Provenance: each value below was estimated by a machine-learned model emulating the named method, and none was calculated or measured. Some random noise has been added.

For the iridium(001)/tantalum pentoxide (110) junction incorporating 13.6 atoms of H per square nanometre (remark: this method failed a lab check: a work of adhesion's change between two substrates), ML-estimated r2SCAN+rVV10 gives the work of separation (relaxed separated slabs minus the joined interface, per unit area, with the impurity on its preferred side) as 0.8 J m⁻².
The ML-estimated DFT (r2SCAN) data give the film-substrate work of separation (including relaxation, with the impurity remaining on the surface where it is more stable) for silver(111)/ditungsten carbide (111) with 0.92 ML of Cl between film and substrate (remark: not checked against measurements) as 0.9 J m⁻².
When aluminum fluoride (01-12) coated with titanium(0001), with Zr at an areal density of 7.6 nm^-2 at the boundary (remark: this method failed a lab check: a work of adhesion's change between two substrates) is treated with ML-estimated r2SCAN+rVV10, the relaxed work of adhesion is about 0.9 J m⁻².
Checked the ML-estimated r2SCAN+rVV10 separation energy per unit area (after relaxation, impurity kept on the side that minimizes the energy) for nickel(001) deposited over 1.4e15 C atoms per square centimetre on N-ended ε-TaN-type tantalum nitride (11-21) (remark: this method has passed no lab check, and failed one on pairs that react) and got 1.9 J m⁻².
Within ML-estimated r2SCAN+rVV10, the interfacial work of separation for zinc(0001) bonded to niobium monoboride (111) with a sheet density of 8.5e14 C atoms per cm² in between (remark: this method has passed no lab check, and failed one on pairs that react) comes to about 0.9 J m⁻².
For the relaxed work of adhesion of a layer of tin(100) on a substrate of zirconium silicate (100) with 5.1 O atoms per square nanometre sandwiched between them (remark: this method failed a lab check: a work of adhesion's change between two substrates), ML-estimated r2SCAN+rVV10 yields 1.44 J m⁻².
In this work, the work of separation (relaxed, with the impurity staying on whichever surface gives the lower energy) for the interface between gallium(010) and magnesium fluoride (100) containing Cl at an areal density of 7.1 nm^-2 (remark: this method failed a lab check: a work of adhesion's change between two substrates) at the ML-estimated r2SCAN+rVV10 level is 0.2 J m⁻².
This section concerns a film of rhodium(111) on α-cristobalite-type silica(111) with Cr impurities at 9.5e14 cm⁻² at the interface (remark: this method failed a lab check: a work of adhesion's change between two substrates), whose work of separation after relaxation in ML-estimated r2SCAN+rVV10 is 1.9 J m⁻².
In the ML-estimated r2SCAN+rVV10 description of a layer of rhodium(001) on a substrate of aluminum fluoride (10-10) with O at 1/4 monolayer coverage sandwiched between them (remark: this method failed a lab check: a work of adhesion's change between two substrates), the work of separation is 0.4 J m⁻².
For the work of separation (relaxed separated slabs minus the joined interface, per unit area, with the impurity on its preferred side) for a layer of gold(111) on a substrate of Ti-ended lead titanate (100) with N at 4.6 atoms per nm² sandwiched between them (remark: this method failed a lab check: a work of adhesion's change between two substrates), the ML-estimated r2SCAN+rVV10 value is about 0.81 J m⁻².
Using ML-estimated r2SCAN+rVV10, we find that the relaxed separation work (lower of the values for leaving the impurity on the film or on the substrate) for gold(111)/ceria(110) with 7.2 atoms of H per square nanometre between film and substrate (remark: this method failed a lab check: a work of adhesion's change between two substrates) is 1.0 J m⁻².
The table lists the ML-estimated DFT (r2SCAN) relaxed separation energy per unit area for an overlayer of CuAu(101) on lithium fluoride (001) with 1/2 ML of Cr at the buried interface (remark: not checked against measurements) as 0.9 J m⁻².
Estimated relaxed separation work (lower of the values for leaving the impurity on the film or on the substrate) for an overlayer of thallium(0001) on barium tungstate (001) with 8.7 Mn atoms per square nanometre at the buried interface (remark: not checked against measurements) (ML-estimated DFT (r2SCAN)): about 0.4 J m⁻².
When the potassium(110)-on-tungsten disilicide (001) interface carrying H at an areal density of 13.8 nm^-2 (remark: not checked against measurements) is treated with ML-estimated DFT (r2SCAN), the impurity-modified work of separation is about 0.93 J m⁻².
